amorphous Ga83Mg17 oxide was studied in ML-r2SCAN+rVV10 (remark: a learned potential made the glass), where its tensile modulus equals 116 GPa.
Within ML-r2SCAN+rVV10, amorphous As–Te–Se (4 at.% As, 43 at.% Te and 53 at.% Se) (remark: a learned potential made the glass) is found to have a tensile modulus of 16.1 GPa.
amorphous silicon calcium oxynitride (Si0.93Ca0.07O0.429N1.001) was studied in ML-r2SCAN+rVV10 (remark: a learned potential made the glass), where its tensile modulus equals 189 GPa.
Within ML-r2SCAN+rVV10, amorphous Si71W23B6 oxide (remark: a learned potential made the glass) is found to have a tensile modulus of 49.4 GPa.
Within ML-r2SCAN+rVV10, amorphous Ta0.53Hf0.36Al0.11Ox (remark: a learned potential made the glass) is found to have a tensile modulus of 112 GPa.
Within ML-r2SCAN+rVV10, amorphous Ca25N66H9 at 2.816 g/cm³ (remark: a learned potential made the glass) is found to have a tensile modulus of 167 GPa.
Within ML-r2SCAN+rVV10, amorphous Ta79Nb16Ti5 oxide (remark: a learned potential made the glass) is found to have a tensile modulus of 89 GPa.
Within ML-DFT (r2SCAN), amorphous Co–W–Al–Zr (49 at.% Co, 23 at.% W, 22 at.% Al and 6 at.% Zr) (remark: a learned potential made the glass; the modulus is about 15% above a fully relaxed glass's) is found to have a tensile modulus of 167 GPa.